Learned estimates of DFT results for possibly hypothetical materials.

CaYAgSn (#216) was studied in ML-r2SCAN meta-GGA, where its average linear thermal expansion coefficient at 300 K equals 17.7 10⁻⁶/K.
Within ML-r2SCAN, quasi-harmonic to first order, Ge2VRh5B2 (#2) is found to have an average linear CTE at 300 K (r2SCAN) of 9.0 10⁻⁶/K.
RhIn3 (#194) was studied in ML-r2SCAN meta-GGA, where its average linear thermal expansion coefficient at 300 K equals 15.0 10⁻⁶/K.
Within ML-r2SCAN meta-GGA, Zn14Ge3CN2 (P4/nmm) is found to have an average linear thermal expansion coefficient at 300 K of 16.9 10⁻⁶/K.